{"formula": "In0.25Al0.0625Ga0.6875As–Al0.6875Ga0.3125As heterointerface, pseudomorphic on AlAs0.4375Sb0.5625(001)", "xc": "ML-HSE06+SOC", "remark": "this method failed a lab check", "conduction band offset of Al0.6875Ga0.3125As with respect to In0.25Al0.0625Ga0.6875As [eV]": 0.6}